BaLaY2Zn8 (space group P6/mmm); ML-DFT-r2SCAN; bare plasma frequency ωpl 3.6 eV
Ge/In0.375Al0.625As on Ge(110); ML-HSE06 + spin-orbit coupling (remark: this method failed a lab check); conduction band offset Ec(In0.375Al0.625As) − Ec(Ge) 0.1 eV
Co2Si on F-terminated diamond(110); ML-r²SCAN with HSE06 band edges (remark: this method failed a lab check); n-SBH 1.0 eV
Ca2Ti2HfSnO10 (space group C2); ML-DFT-r2SCAN; mh* 3 mₑ
non-crystalline Si21.2P8.3Mg3.6O66.8; ML-r²SCAN+rVV10 (remark: a learned potential made the glass); Young's modulus 62 GPa
monolayer MoSSe (S side down) on Pb(100); ML-r²SCAN+rVV10; unrelaxed work of adhesion 0.4 J m-2
Zn(0001)/BeO(11−20); ML-r²SCAN+rVV10 (remark: this method failed a lab check); separation work 0.4 J m-2
TbIBr2 (space group C2/m); ML-DFT-r2SCAN; mh* 1.5 mₑ
non-crystalline Si31.1Ba6.4Al2.4O36.1N24.1; ML-r²SCAN+rVV10 (remark: a learned potential made the glass); ΔE_form -2.2 eV atom⁻¹
monolayer HfSe2 in contact with Ti3C2Cl2; ML-r²SCAN+rVV10; unrelaxed work of adhesion 0.2 J m-2
Fm-3m La(111) on P-3m1 La2O2S(01-11); ML-r²SCAN+rVV10 with HSE06 band edges (remark: this method failed a lab check); n-SBH 0.6 eV
orthorhombic Ru5Si3(010) on rhombohedral Al4C3(0001), fit 2; ML-r²SCAN+rVV10 (remark: this method failed a lab check); ideal work of separation (W_sep) 1.9 J m-2
C11H9ClN4O4 (space group P-1), point defect V_O, in the growth that favours it most; ML-r²SCAN with HSE06 band edges (remark: further charges may be stable); midgap formation energy 0.4 eV
Ba2Ti7O16 (space group R-3), V_Ba migration, ion charge: 2, path: the easiest; ML-r²SCAN on a learned potential's paths; activation barrier for hopping 1.5 eV
BaLi2BiF6 (space group Fm-3m); ML-DFT-r2SCAN; formation energy -3.0 eV atom⁻¹
Rh host with Hf solute at T = 650 K; ML-DFT-r2SCAN; free energy of solute segregation to grain boundaries -0.3 eV
Hg0.0625Cd0.9375S/InP on InP(001); ML-HSE06 + spin-orbit coupling (remark: this method failed a lab check); valence band offset Ev(Hg0.0625Cd0.9375S) − Ev(InP) -0.8 eV
crystalline Pt3Au gate on amorphous HfO2; ML-DFT-r2SCAN (remark: a learned potential made the glass); unrelaxed W_sep 1.1 J m-2
orthorhombic MgTe2O5(001) on top of orthorhombic AlGaN2(100) [wurtzite (11-20)]; ML-r²SCAN+rVV10 with HSE06 band edges; valence band offset Ev(MgTe2O5) − Ev(AlGaN2) 0.4 eV
1:2 ordered perovskite Ba3MgNb2O9(10-12) on tetragonal Nb3Si(100); ML-r²SCAN+rVV10 (remark: this method failed a lab check); ideal work of separation (W_sep) 2.2 J m-2
Fr2Nb3F9 (space group P-1); ML-DD-r²SCANH with spin-orbit coupling; estimated bandgap 3.6 eV
Ta (space group Im-3m), dilute Cl solute; ML-DFT-r2SCAN; enthalpy of dissolution of the solute from its elemental form 0.7 eV
Sr2Ir2Ge (space group Immm); ML-r²SCAN, from the Fermi surface; mean plasma frequency 4.2 eV
Na3GaCr2S6 (space group C2/m), (11-2) facet, from the bulk band edges; ML-r²SCAN+rVV10; ionisation energy 5.2 eV
Sr2B2O5 (space group P-1); ML-GW (G0W0 from r²SCAN); estimated bandgap 7.4 eV
MgIr3B4 (space group P4/mmm); ML-DFT-r2SCAN; formation energy -0.3 eV atom⁻¹
La8Mg4Si3Ge9 (space group Fmmm); ML-DFT-r2SCAN; bare plasma frequency ωpl 2.0 eV
Fm-3m BaS(100) on C2/c VS4(11-1); ML-r²SCAN+rVV10 with HSE06 band edges; valence band offset Ev(BaS) − Ev(VS4) 0.1 eV
Sr6Sc2Te5Se4 (space group P2_1/c); ML-DFT-HSE06; estimated bandgap 2.1 eV
Nb5CrMn4 (space group P4/mmm), (100) facet; ML-DFT-r2SCAN; WF 3.8 eV
amorphous Sc84P16 oxide; ML-r²SCAN+rVV10 (remark: a learned potential made the glass); ΔE_form -3.6 eV atom⁻¹
Na6HgBiSbAu (space group I4/mmm); ML-r²SCAN+rVV10; bare plasma frequency ωpl 3.0 eV